Approximate values from a learned model for possibly hypothetical materials (not simulated directly).

Ga3GeTe2 [R3m]
functional: ML-r2SCAN+rVV10
formation enthalpy: -0.2 eV per atom

BaAgAuPdS4 [C2]
functional: ML-r2SCAN+rVV10
formation enthalpy: -0.8 eV per atom